# Estimates from a network trained on simulations for possibly hypothetical materials

When ordered Ba0.5Sr0.5O2 (space group P4/mmm, #123) (at T = 300 K) is calculated with ML-r²SCAN, the isotopically pure κph is 3.4 W m-1 K-1. When P63mc AlN(0001)B on P63/mmc MoTe2(0001) is calculated with ML-r2SCAN+rVV10 with HSE06 band edges, the valence band step from MoTe2 to AlN is -0.73 eV. When Ir/Ni site exchange in Co2IrMg4Ni (space group R-3m, #166) (charge: 0) is calculated with ML-r²SCAN, the total energy change on exchanging the positions of two nearby atoms is -0.15 eV. We ran ML-HSE on the (001) facet of AgLa3O6 (space group P2/m, #10) (from the bulk band edges) and found that its ionization potential is 6.38 eV. When Al9Mg2Sr (space group P6/mmm, #191) is calculated with ML-r²SCAN, the electrical resistivity at 300 K is 13.1 micro-ohm cm. When V2C/β-Ga2O3(001) is calculated with ML-r²SCAN, the interface energy is 0.78 J/m². When Tl6TeI4 (space group P4/mnc) is calculated with ML-r2SCAN+rVV10, the compression modulus is 18.7 GPa. We ran an ML model of a learned potential on a-SrO-Al2O3-SiO2-Sc2O3 (20.6 mol% SiO2, 15.2 mol% Al2O3 and 6.1 mol% Sc2O3, balance SrO) and found that its density is 3.73 g/cm³. When the Cu2HgSiTe4(001)/LaN(100) heterointerface is calculated with ML-r2SCAN+rVV10 with HSE06 band edges, the valence band step from LaN to Cu2HgSiTe4 is 0.17 eV. We ran ML-r2SCAN+rVV10 with HSE06 band edges on ZrNCl monolayer/1T-TaSe2 (remark: this method failed a lab check) and found that its Schottky barrier height for electrons is 0.43 eV. We ran ML-r²SCAN on O12RbSe2Ta3 (space group P-3m1, #164) and found that its electron effective mass is 0.97 m₀. We ran ML-HSE06+SOC on Ge/Si0.9375Sn0.0625 on Si0.75Ge0.25(001) (remark: this method failed a lab check) and found that its conduction band step from Ge to Si0.9375Sn0.0625 is -0.44 eV. When a S_i center in ordered MgTe0.8S0.2 (space group Immm, #71) is calculated with ML-HSE (remark: further charges may be stable), the (1+/0) donor level above the valence band is 0.01 eV. When InLa3S6 (space group Cmc21, #36) is calculated with ML-r²SCAN, the rigidity modulus is 24.0 GPa. We ran ML-r²SCAN on the (01-1) facet of B2CsO5TlZn (space group P-1, #2) and found that its surface energy is 0.19 J/m². When TiIr3(110)/LiAlSi(110) is calculated with ML-r2SCAN+rVV10 with HSE06 band edges (remark: this method failed a lab check), the Schottky barrier height for electrons is 0.30 eV. We ran ML-r2SCAN+U on CrNa2O6Tc (space group P21/c, #14) and found that its predicted band-gap energy is 0.57 eV. When Mn3Ru2Sc2 (space group C2/m, #12) is calculated with ML-r²SCAN, the ωp is 2.18 eV. When TaB/Si(001) is calculated with ML-r²SCAN, the interface energy is 1.97 J/m². We ran ML-HSE on a-SiO2-Al2O3-TiO2 (28.2 mol% Al2O3 and 14.1 mol% TiO2, balance SiO2) (remark: a learned potential made the glass) and found that its predicted band gap (tail states included) is 4.47 eV. We ran ML-r2SCAN+rVV10 on a-Y2O3-HfO2-Al2O3 (46.2 mol% Y2O3 and 5.3 mol% Al2O3, balance HfO2) (remark: a learned potential made the glass) and found that its energy of formation is -3.77 eV per atom. We ran ML-r2SCAN+rVV10 with HSE06 band edges on the Ba4Sb2O(001)/cubic GeTe(100) heterointerface and found that its valence band step from GeTe to Ba4Sb2O is -0.33 eV. We ran ML-r2SCAN+rVV10 with HSE06 band edges on the Na2Te(110)/cubic C(100) heterointerface and found that its valence band step from C to Na2Te is -0.24 eV. We ran ML-r²SCAN on ScV2C2 (space group R-3m) and found that its rigidity modulus is 101 GPa.